# Machine-learning estimates for possibly hypothetical materials

I41/amd Sn(110) on Pnma Co2Si(100) / ML-r2SCAN+rVV10 (remark: this method failed a lab check) / work of separation: 3.35 J/m²
NdHg(110)/HoN(100) interface / ML-r2SCAN+rVV10 (remark: this method failed a lab check) / work of separation: 1.37 J/m²
MgO(100)/RbDyS₂(10-11) interface / ML-r2SCAN+rVV10 (remark: this method failed a lab check) / work of separation: 0.23 J/m²
Ca(110)/HfS₂(0001) interface / ML-r2SCAN+rVV10 (remark: this method failed a lab check) / work of separation: 1.66 J/m²
Sn(110)/CaO(100) interface / ML-r2SCAN+rVV10 (remark: this method failed a lab check) / work of separation: 0.57 J/m²
BaMoO₄(001)/Sb₂Se₃(100) interface / ML-r2SCAN+rVV10 (remark: this method failed a lab check) / work of separation: 0.28 J/m²
NbGa₃(112)/Na₂Se(110) interface, coincidence cell 3 / ML-r2SCAN+rVV10 (remark: this method failed a lab check) / work of separation: 0.75 J/m²
CuAlS₂(110)/monoclinic Ga₂O₃(100) interface / ML-r2SCAN+rVV10 (remark: this method failed a lab check) / work of separation: 0.71 J/m²
Cu₃Au(100)/Ge(111) interface / ML-r2SCAN+rVV10 (remark: this method failed a lab check) / work of separation: 2.57 J/m²
BaTi₂O₅(001)/MoN(11-20) interface / ML-r2SCAN+rVV10 (remark: this method failed a lab check) / work of separation: 1.45 J/m²
ThRh₃(100)/TaN(10-11) [P-62m] interface / ML-r2SCAN+rVV10 (remark: this method failed a lab check) / work of separation: 4.20 J/m²
Fddd TiSi2(111) on Pmc21 InGaN2(010) [wurtzite (10-10)] / ML-r2SCAN+rVV10 (remark: this method failed a lab check) / work of separation: 2.28 J/m²